the junction between In₀.₀₆₂₅Al₀.₉₃₇₅As₀.₂₅Sb₀.₇₅ and In₀.₃₁₂₅Ga₀.₆₈₇₅As₀.₃₁₂₅P₀.₆₈₇₅, strained to In₀.₅₆₂₅Ga₀.₄₃₇₅P (001) was studied in ML-HSE06+SOC (remark: this method failed a lab check), where its valence-band edge of In₀.₀₆₂₅Al₀.₉₃₇₅As₀.₂₅Sb₀.₇₅ above that of In₀.₃₁₂₅Ga₀.₆₈₇₅As₀.₃₁₂₅P₀.₆₈₇₅ equals 0.77 eV.
the junction between In₀.₆₂₅Ga₀.₃₇₅As₀.₇₅Sb₀.₂₅ and Ga₀.₉₃₇₅In₀.₀₆₂₅Sb, strained to InP (001) was studied in ML-HSE06+SOC (remark: this method failed a lab check), where its valence-band edge of In₀.₆₂₅Ga₀.₃₇₅As₀.₇₅Sb₀.₂₅ above that of In₀.₀₆₂₅Ga₀.₉₃₇₅Sb equals -0.50 eV.
the junction between MgTe₀.₁₈₇₅S₀.₈₁₂₅ and Al₀.₈₇₅In₀.₁₂₅As, strained to In₀.₈₁₂₅Al₀.₁₈₇₅P (001) was studied in ML-HSE06+SOC (remark: this method failed a lab check), where its valence-band edge of MgS₀.₈₁₂₅Te₀.₁₈₇₅ above that of In₀.₁₂₅Al₀.₈₇₅As equals -1.16 eV.
the junction between Si₀.₆₅₆₂₅Ge₀.₂₁₈₇₅Sn₀.₁₂₅ and Zn₀.₃₁₂₅Mg₀.₆₈₇₅S₀.₈₁₂₅Te₀.₁₈₇₅, strained to Si₀.₁₂₅Ge₀.₈₇₅ (110) was studied in ML-HSE06+SOC (remark: this method failed a lab check), where its valence-band edge of Si₀.₆₅₆₂₅Ge₀.₂₁₈₇₅Sn₀.₁₂₅ above that of Zn₀.₃₁₂₅Mg₀.₆₈₇₅S₀.₈₁₂₅Te₀.₁₈₇₅ equals 1.65 eV.
the junction between Cd₀.₀₆₂₅Mg₀.₉₃₇₅S₀.₇₅Te₀.₂₅ and GaAs, strained to InP (001) was studied in ML-HSE06+SOC (remark: this method failed a lab check), where its valence-band edge of Cd₀.₀₆₂₅Mg₀.₉₃₇₅S₀.₇₅Te₀.₂₅ above that of GaAs equals -1.36 eV.
GaSb/In0.375Al0.625As on GaSb(001) was studied in ML-HSE06+SOC (remark: this method failed a lab check), where its valence-band edge of GaSb above that of In₀.₃₇₅Al₀.₆₂₅As equals 0.70 eV.
the junction between Ga₀.₂₅In₀.₇₅As and Ga₀.₆₂₅In₀.₃₇₅As, strained to AlAs₀.₂₅Sb₀.₇₅ (001) was studied in ML-HSE06+SOC (remark: this method failed a lab check), where its valence-band edge of In₀.₇₅Ga₀.₂₅As above that of In₀.₃₇₅Ga₀.₆₂₅As equals -0.13 eV.
Within ML-HSE06+SOC, the junction between Ga₀.₃₇₅In₀.₆₂₅P and AlP₀.₁₈₇₅As₀.₈₁₂₅, strained to InP (001) (remark: this method failed a lab check) is found to have a valence-band edge of In₀.₆₂₅Ga₀.₃₇₅P above that of AlAs₀.₈₁₂₅P₀.₁₈₇₅ of 0.10 eV.